# Learned estimates of DFT results for materials that may not exist (not first-principles results)

ML-r²SCAN run on Si (Fd-3m), interstitial H (remark: further charges may be stable) finished: charge-state transition level (0/1−) referenced to the VBM = 0.93 eV
ML-r2SCAN+rVV10 run on amorphous zirconium aluminum hafnium oxynitride (Zr0.4Al0.31Hf0.29O1.581N0.176) (remark: a learned potential made the glass) finished: ρ = 6.25 g/cm3
ML-r²SCAN run on ErAu2/β-Ga2O3(-201) interface finished: interface energy = -2.31 J/m^2
ML-r2SCAN+rVV10 run on Na2ScTe2O4Se2 (I4/mmm) finished: compression modulus = 53 GPa
ML-r2SCAN+rVV10 run on Pnma SrIn2O4(001)/P3_221 SiO2(01-11) junction, coincidence cell 3 (remark: this method failed a lab check) finished: ideal work of separation = 2.02 J/m^2
ML-HSE06 run on Na6SSe2 (#136) finished: estimated Eg = 2.87 eV
ML-HSE06 run on CdSe (cadmium selenide) (#156), Cd-on-Se antisite (remark: further charges may be stable) finished: charge-state transition level (1+/0) referenced to the VBM = 1.40 eV
ML-r²SCAN run on Co2HfSb2Ti (#6) finished: κL (avg., isotopically pure, 300 K, r2SCAN-BTE) = 15.7 W/mK
ML-r²SCAN run on Cs2Ge4O7 (#164) finished: compression modulus = 49.0 GPa
ML-r2SCAN0 run on Au8BaO16Sn3 (#8) finished: total (electronic + ionic) dielectric constant = 10.9
ML-HSE06 with spin–orbit coupling run on Si0.15625Ge0.84375/Si0.6875Ge0.3125 on Si(001) (remark: this method failed a lab check) finished: electron barrier from the first layer into the second layer = -0.22 eV
ML-r²SCAN run on GeLa2Pd4Sn3 (#115) finished: formation energy per atom = -0.84 eV atom⁻¹
ML-r²SCAN run on Co3Lu in contact with a-Al2O3 (remark: a learned potential made the glass; this method failed a lab check) finished: gate electrode EWF = 3.63 eV
ML-r2SCAN+rVV10 run on Sr2Mg2Tl (P1) finished: compression modulus = 26.9 GPa
ML-r²SCAN run on PbSc3VO8 (Cmcm), at 300 K finished: κ_lat without phonon-isotope scattering = 2.82 W/mK
ML-r2SCAN+rVV10 with HSE06 band edges run on Fd-3m ZnFe2O4(100) deposited on Amm2 BaTiO3(100) finished: hole barrier from the film into the substrate = -0.02 eV
ML-r²SCAN run on As2Ca(001) (#11) finished: r²SCAN ΔE_ads(H) = 0.30 eV
ML-r2SCAN+rVV10 with HSE06 band edges run on monolayer PtSe2/Ag(110) (remark: this method failed a lab check) finished: φBn = 0.70 eV
ML-r2SCAN+rVV10 run on Br6CsGeRb (#61) finished: hole effective mass mh* = 4.5 m_e
ML-HSE06 run on CaGe2MgO6 (#15), Eu-for-Ca substitution (remark: further charges may be stable) finished: charge-state transition level (1+/0) referenced to the VBM = 3.32 eV
ML-r²SCAN run on CoNiPd3(012) (#11) finished: work function φ = 4.81 eV
ML-HSE06 with spin–orbit coupling run on SiGe (Ge fraction 0.65625)/SiSn (Sn fraction 0.0625) heterojunction grown on Ge(110) (remark: this method failed a lab check) finished: electron barrier from the first layer into the second layer = -0.32 eV
ML-r2SCAN+rVV10 run on I4/mmm Sr2TiO4(001) on Fdd2 Sr3As4(110) (remark: this method failed a lab check) finished: ideal work of separation = 0.63 J/m^2
ML-r2SCAN+U run on Mg5VCo2O10 (P-1) finished: estimated Eg = 1.01 eV